Estimates, from a fitted model

Columns: ML-estimated formation energy [eV/atom]; ML-estimated bulk modulus [GPa]
Mg2Sc (P63/mmc) -0.11 51
Zr₃C₂ -0.96 170
BaTa₂Se₆ -1.17 36
Mo5B6 (Cmmm) -0.53 310
FeCo₅ -0.04 180
BiBr4 -0.61 12
Mg₁₇Ge₄ -0.16 47
ZrCdO₃ -2.81 160
Ba₂Nb 0.17 17
RbHCl2 -1.54 14
IrB₂ -0.17 310
Ni3Ga2(SiO4)3 -2.37 190
Li₃AlAs₂ -0.78 44
LiCuSe -0.80 57
V₂Pd -0.15 190
FeHCl2 -0.85 21